{"formula": "Rh2Ni2Y3Si4", "sg": "P-3m1, trigonal", "xc": "ML-r²SCAN", "plasma frequency ωp [eV]": 4.08}
{"formula": "SnGa4Ni4", "sg": "P4/nmm, tetragonal", "xc": "ML-r²SCAN", "estimated band gap Eg [eV]": 0.00}
{"formula": "Be4ScCu3", "sg": "R3, rhombohedral", "xc": "ML-r²SCAN", "estimated band gap Eg [eV]": 0.00}
{"formula": "BaEr2Ge4O12", "sg": "P-1, triclinic", "xc": "ML-r²SCAN", "remark": "4f levels left out", "estimated band gap Eg [eV]": 4.24}